ML-r²SCAN gives Mg2Pd4Pt2B (space group I4/mmm) a R at λ = 550 nm of 64.0 %.
ML-r²SCAN predicts that Sc2Ag3H5S8O31 (space group P-1) has a predicted V(dE_g/dV) of 0.47 eV.